Rough figures, taken from calculations and perturbed at random.

The value we adopt for the approximate r2SCAN partition energy (inside In0.5Ga0.5P less inside GaAs) of S substituting for As or P at the In0.5Ga0.5P/GaAs(001) interface (sheet concentration of 1.56×10¹⁴ atoms/cm²) is -0.16 eV.
When the 2D heterostructure MgCl2/MoS2 is treated with approximate r2SCAN+rVV10 with HSE06 band edges, the electron barrier from the lower sheet into the upper is 2.53 eV.
According to approximate r2SCAN with HSE06 band edges, the hole barrier for the VSb2/4H-SiC(0001) contact (remark: this method failed its lab check) equals 1.92 eV.
When Tl in place of Ge or Si at the interface of Si0.5Ge0.5 on Si(001) (1.69×10¹⁴ per cm²) (remark: the alloy is an ordered stand-in) is treated with approximate r2SCAN, the segregation energy (from the interior of Si0.5Ge0.5) is 0.02 eV.
Question: For the Zn0.0625Mg0.9375S0.4375Te0.5625–ZnTe heterointerface, strained to ZnTe (001), what is the hole barrier from the first layer into the second in approximate HSE06+SOC? Answer: -0.85 eV.
For reference, the approximate r2SCAN+rVV10 with HSE06 band edges conduction offset (film less substrate) for P63/mmc WSe2(0001) on Pmc21 InGaN2(010) [wurtzite (10-10)] is about 0.32 eV.
What does approximate PBE0 give for the transition level above valence band (+1/-2) of the F–vacancy complex (FO–VY) in bixbyite Y2O3 (remark: the host may rearrange around F_O–v_Y(+1))? 1.52 eV.
Approximate HSE06 | Cl migration by the vacancy mechanism in LaAlO3 (R-3c, rhombohedral, on O's site, paired with a vacancy of O, charge +1) (remark: The final single points moved r2SCAN's barrier by +0.20 eV, so it depends on the k-points, or on which electronic state a run finds) | top of the highest hop in which the guest moves | about 3.5 eV
